Estimated by a model fitted to DFT

[estimated r²SCAN+rVV10] Li(110)/WSi-terminated W₅Si₃(110) interface (remark: this method has passed no lab check, and failed one on pairs that react): W_sep = 2.36 J/m2
[estimated r²SCAN+rVV10] PbTiO₃(100) (Pm3̄m) on top of Sr₃P₂O₈(0001) (R3̄m): W_sep = 0.83 J/m2
[estimated r²SCAN+rVV10] Fm-3m Cs2SnCl6(111) on Fm-3m PbSe(111): W_sep = 0.2 J/m2
[estimated r²SCAN+rVV10] P6/mmm MgB2(0001) on I41/a SrZnF4(101) (remark: this method failed a lab check: work of separation): W_sep = 1.75 J/m2
[estimated r²SCAN+rVV10] YRh₂(110) (Fd3̄m) on top of Ir₂Si(010) (Pnma): W_sep = 4.39 J/m2
[estimated r²SCAN+rVV10] ZnF₂(101) (P4₂/mnm) on top of Ba₃W₂O₉(112̄0) (R3̄c): W_sep = 0.87 J/m2
[estimated r²SCAN+rVV10] P4/mbm KAlF4(001) on R-3m GaGeTe(0001): W_sep = 0.14 J/m2
[estimated r²SCAN+rVV10] P42/mnm Ti2N(110) on Fm-3m Tl2PtCl6(111) (remark: this method failed a lab check: work of separation): W_sep = 2.74 J/m2
[estimated r²SCAN+rVV10] Ta₂C(101̄0) (P3̄m1) on top of K₂S₃(110) (Cmc2₁) (remark: this method failed a lab check: work of separation): W_sep = 2.35 J/m2
[estimated r²SCAN+rVV10] RuO₂(100) (P4₂/mnm) on top of BaSe(100) (Fm3̄m) (remark: this method failed a lab check: work of separation): W_sep = 0.88 J/m2
[estimated r²SCAN+rVV10] I222 Ag2BaSnS4(100) on P-3m1 La2O2Se(0001): W_sep = 0.57 J/m2
[estimated r²SCAN+rVV10] Ti₂InN(0001) (P6₃/mmc) on top of K₂PtS₂(011) (Immm) (remark: this method failed a lab check: work of separation): W_sep = 2.09 J/m2
[estimated r²SCAN+rVV10] Al(111)/Si-terminated Mo₅Si₃(110) interface (remark: this method has passed no lab check, and failed one on pairs that react): W_sep = 2.14 J/m2
[estimated r²SCAN+rVV10] V₈N(110) (P4₂/mnm) on top of LiTl(100) (Pm3̄m): W_sep = 2.65 J/m2
[estimated r²SCAN+rVV10] Pnnm PtGe2(010) on Pm-3m KMgH3(100) (remark: this method failed a lab check: work of separation): W_sep = 0.89 J/m2
[estimated r²SCAN+rVV10] YSe(100) (Fm3̄m) on top of Pt₂Si₃(101̄0) (P6₃/mmc): W_sep = 1.75 J/m2
[estimated r²SCAN+rVV10] Fm-3m Rh(110) on Pm-3m BaSnO3(100) (remark: this method failed a lab check: work of separation): W_sep = 2.15 J/m2
[estimated r²SCAN+rVV10] SrS(100) (Fm3̄m) on top of CaSnF₆(112̄0) (R3̄): W_sep = 0.69 J/m2
[estimated r²SCAN+rVV10] Pm-3n Nb3Te(110) on I-42d ZnSnSb2(110) (remark: this method failed a lab check: work of separation): W_sep = 3.14 J/m2
[estimated r²SCAN+rVV10] KYS₂(101̄4) (R3̄m) on top of AgInSe₂(110) (I4̄2d): W_sep = 0.52 J/m2
[estimated r²SCAN+rVV10] Cr₃C₂(001) (Pnma) on top of Cu₂CdSiTe₄(001) (I4̄2m) (remark: this method failed a lab check: work of separation): W_sep = 2.06 J/m2
[estimated r²SCAN+rVV10] Im-3m W(110) on P42/mnm MgH2(101) (remark: this method failed a lab check: work of separation): W_sep = 2.48 J/m2
[estimated r²SCAN+rVV10] Tb(101̄1) (P6₃/mmc) on top of Li(100) (Im3̄m): W_sep = 1.33 J/m2
[estimated r²SCAN+rVV10] TiIr₃(110) (Pm3̄m) on top of Ti(101̄1) (P6₃/mmc): W_sep = 6.75 J/m2
[estimated r²SCAN+rVV10] P63/mmc Mg(10-10) on P-31m BaSb2O6(10-12) (remark: this method failed a lab check: work of separation): W_sep = 2.27 J/m2
[estimated r²SCAN+rVV10] MgPd(100) (Pm3̄m) on top of La(0001) (P6₃/mmc): W_sep = 3.14 J/m2
[estimated r²SCAN+rVV10] Pm-3m ThRh3(100) on I4/m Ta4N5(100): W_sep = 3.99 J/m2
[estimated r²SCAN+rVV10] WB(112) (I4₁/amd) on top of TaN(101̄0) (P6̄m2): W_sep = 2.19 J/m2
[estimated r²SCAN+rVV10] Cu₂O(110) (Pn3̄m) on top of Mg₂Sn(111) (Fm3̄m): W_sep = 1.92 J/m2
[estimated r²SCAN+rVV10] Cu₃PSe₄(010) (Pmn2₁) on top of SrUO₄(011̄2) (R3̄m): W_sep = 0.72 J/m2
[estimated r²SCAN+rVV10] Ti₆O(0001) (P3̄1c) on top of TaB₂(101̄1) (P6/mmm): W_sep = 4.32 J/m2
[estimated r²SCAN+rVV10] ErSb(100) (Fm3̄m) on top of Sr₂In₂O₅(100) (Ima2) (remark: this method failed a lab check: work of separation): W_sep = 2.42 J/m2